Approximate values: calculated results with some random noise added.

Within the approximate r2SCAN meta-GGA approximation, the upper bound on the 3D migration barrier for Li migration by the interstitial mechanism in Ga2O3 (C2/m, β-phase, charge +1) takes the value about 2.15 eV.
With exchange and correlation described by approximate r2SCAN meta-GGA, the upper bound on the 3D migration barrier for vacancy-mediated gallium diffusion on the nickel sublattice in orthorhombic nickel monosilicide is 2.4 eV.
Next is vacancy-mediated copper diffusion on the tantalum sublattice in WC-type tantalum mononitride (remark: 2 of the search's elastic bands or relaxations gave no result, which could hide a lower path), where approximate r2SCAN meta-GGA puts the upper bound on the 3D migration barrier at about 4.32 eV.
The entry for migration of the tin interstitial in rutile germania (q=+4) records the approximate r2SCAN meta-GGA upper bound on the 3D migration barrier as about 2.39 eV.
If you need the upper bound on the 3D migration barrier for Br migration by the interstitial mechanism in InGaZnO4 (P2/m, ordered crystalline, charge +1), approximate r2SCAN meta-GGA gives 2.9 eV.
We report the approximate r2SCAN meta-GGA upper bound on the 3D migration barrier for migration of the boron interstitial in ruthenium metal as about 1.8 eV.
For the upper bound on the 3D migration barrier for migration of the zirconium interstitial in hexagonal lanthana (q=+4), the approximate r2SCAN meta-GGA value is about 2.7 eV.
Our approximate r2SCAN meta-GGA estimate of the upper bound on the 3D migration barrier for migration of the potassium interstitial in ordered crystalline IGZO (q=+1) (remark: r2SCAN's barrier changed by -0.36 eV from the smaller supercell to the larger, so it may not be converged in the cell's size; In r2SCAN a form with the displaced host atom further from the guest, or the host further rearranged, lies up to 0.2 eV below the lowest compact form) is about 2.59 eV.
The E<sub>m</sub> in the (1 0 0) plane (upper bound) for migration of the bromine interstitial in β-gallium(III) oxide (q=-1) (remark: In r2SCAN a form with the displaced host atom further from the guest, or the host further rearranged, lies up to 0.2 eV below the lowest compact form), according to approximate r2SCAN meta-GGA, is about 3.6 eV.
